Ag3GaTe3 (space group P21/c) / ML-r²SCAN / Eg (r2SCAN, no SOC): 0.62 eV
CsTcO4 (space group I41/a) / ML-r²SCAN / Eg (r2SCAN, no SOC): 3.90 eV
Rb2TlRhF6 (space group Fm-3m) / ML-r²SCAN / Eg (r2SCAN, no SOC): 2.51 eV
K4MgP14 (space group P2/c) / ML-r²SCAN / Eg (r2SCAN, no SOC): 2.18 eV
Cr2TiO8 (space group C2/c) / ML-r²SCAN / Eg (r2SCAN, no SOC): 2.34 eV
ScAl(BO3)2 (space group R-3) / ML-r²SCAN / Eg (r2SCAN, no SOC): 5.13 eV
NaY(BO3)2 (space group C2/c) / ML-r²SCAN / Eg (r2SCAN, no SOC): 4.09 eV
LiNa2TlF6 (space group R3) / ML-r²SCAN / Eg (r2SCAN, no SOC): 4.07 eV
Ta12Te2Mo2H21NO10 (space group P21) / ML-r²SCAN / Eg (r2SCAN, no SOC): 0.71 eV
Cs2CuBr3F (space group Amm2) / ML-r²SCAN / Eg (r2SCAN, no SOC): 1.11 eV
Ba3GaO4F (space group I4/mcm) / ML-r²SCAN / Eg (r2SCAN, no SOC): 4.66 eV
CsZn2(BO3)Br2 (space group R32) / ML-r²SCAN / Eg (r2SCAN, no SOC): 4.32 eV
AuCuO (space group I4/mmm) / ML-r²SCAN / Eg (r2SCAN, no SOC): 0.36 eV
Ba4N2AtCl (space group R-3m) / ML-r²SCAN / Eg (r2SCAN, no SOC): 1.24 eV
Rb2NaRhH6 (space group P-6m2) / ML-r²SCAN / Eg (r2SCAN, no SOC): 3.30 eV
RbVMoO6 (space group Pnma) / ML-r²SCAN / Eg (r2SCAN, no SOC): 2.82 eV